Surrogate-model predictions

[ML-predicted r2SCAN+rVV10] rhombohedral potassium lanthanum sulfide (10-14) covered by tetragonal iron platinum (101) (remark: this method failed a lab check: work of separation): work of separation = 1.09 J/m2